Estimated by a model fitted to DFT

wurtzite zinc(II) oxide (P6₃mc), (Sb_Zn + Ti_Zn) complex; ML-estimated HSE06 hybrid DFT; binding energy (positive if they attract) (Sb_Zn(+1) + Ti_Zn(+1) → Sb_Zn–Ti_Zn(+2)): -0.24 eV
monoclinic ZrO2 (P21/c), vacancy of O next to a vacancy of O; ML-predicted HSE06 hybrid DFT (remark: shallow levels aren't counted); transition level above valence band (+4/+3): 3.44 eV